Properties predicted by machine learning (not calculations)

We ran ML-r2SCAN+rVV10 on CsCuPaSe3 (space group Cmcm) and found that its hole effective mass is 31 m0.
When the junction between KSb$_{0.75}$Ta$_{0.25}$O$_3$ and CaHfO$_3$, (001) orientation, at the in-plane lattice constant of KTa$_{0.25}$Sb$_{0.75}$O$_3$ is calculated with an ML model of a dielectric-dependent hybrid+SOC (remark: this method failed a lab check), the conduction band offset E$_c$(CaHfO$_3$) − E$_c$(KTa$_{0.25}$Sb$_{0.75}$O$_3$) is 3.8 eV.
We ran an ML model of a dielectric-dependent hybrid+SOC on the junction between KNbO$_3$ and La$_{0.5}$Bi$_{0.5}$In$_{0.5}$Y$_{0.5}$O$_3$, (001) orientation, at the in-plane lattice constant of Ba$_{0.5}$Sr$_{0.5}$HfO$_3$ (remark: this method failed a lab check) and found that its conduction band offset E$_c$(La$_{0.5}$Bi$_{0.5}$In$_{0.5}$Y$_{0.5}$O$_3$) − E$_c$(KNbO$_3$) is 1.9 eV.
We ran ML-r²SCAN on 63.9La$_2$O$_3$·36.1TeO$_2$ glass (remark: a learned potential made the glass) and found that its predicted band gap (tail states included) is 3.2 eV.